Compound; Method; Remark; W_sep [J m-2]
Pm-3m VRh3(110) on I-4 Cu2ZnSnS4(100); ML-r²SCAN+rVV10; this method failed a lab check; 2.98